ML estimates for known or invented materials (not first-principles results)

We ran ML-r²SCAN on Ti3Co4Ge2Pd2 [P4/nbm, #125] and found that its maximum spin moment within an atomic sphere is 1.26 μB.
We ran ML-r2SCAN+rVV10 on Y3CdP3Se14 [P42/nmc, #137] and found that its estimated smallest valence-to-conduction band separation at the same k-point is 1.58 eV.